Ba3Nb8O21 (space group P63/mcm) by ML-r2SCAN → modulus of rigidity 64 GPa
amorphous Co59Zn41 oxide by ML-r2SCAN with HSE06's shift (remark: a learned potential made the glass; this method failed a lab check) → predicted Eg (Tauc) 3.33 eV
cesium calcium hydride (CsCaH₃) (space group R-3m) by ML-r2SCAN (remark: without LO-TO splitting) → highest phonon wavenumber at q = 0 (without LO–TO splitting) 1134 cm⁻¹
La₂PdAu₃Ir₄ (space group P-4m2) by ML-r2SCAN → predicted band gap Eg 0.00 eV
Al0.9375Ga0.0625As/Si on Si0.5Ge0.5(001) by ML-HSE06 + spin-orbit coupling (remark: this method failed a lab check) → CBO (Si − Al₀.₉₃₇₅Ga₀.₀₆₂₅As) -0.50 eV
HfMoCo₂Si₂(012) surface (space group P2₁/m) by ML-r2SCAN → vacuum work function 4.39 eV
Sc₁₀Cr₅C₁₂ (space group R3) by ML-r2SCAN → formation energy -0.47 eV atom⁻¹
Cs₃TaTe₄ (space group Pnma) by ML-r2SCAN (remark: without LO-TO splitting) → highest phonon wavenumber at q = 0 (without LO–TO splitting) 222 cm⁻¹
La₄Y₂Pb₆O₂₁ (space group Fd-3m), neutral missing O atom (VO), O-rich by ML-r2SCAN → defect formation energy 2.11 eV
Sb–Te glass (8 at.% Sb and 92 at.% Te) by ML-r2SCAN+D3 (remark: a learned potential made the glass) → predicted band gap excluding tail states 0.85 eV
a-Ti₀.₈Mg₀.₂O₁.₅₄N₀.₁₇ in contact with InAs by ML-r2SCAN with hybrid band edges (remark: a learned potential made the glass; this method failed a lab check) → electron injection barrier 1.97 eV
yttrium sulfide fluoride (YSF) (space group P4/nmm), interchange of one F atom and one S atom, charge: 0 by ML-r2SCAN → site-exchange energy for two neighboring atoms 2.22 eV
Si–Se glass (57 at.% Si and 43 at.% Se) by an ML model of a learned potential → density (d) 3.25 g/cc
Nb₂VPt(113) surface (space group P4₂/mmc) by ML-r2SCAN → vacuum work function 4.09 eV
Ti₄TlNiC₂ (space group P-6m2) by ML-r2SCAN → modulus of rigidity 84 GPa
Sr₂VO₄Br(100) surface (space group Pbcm), from the bulk band edges by ML-r2SCAN → VBM depth below vacuum 6.82 eV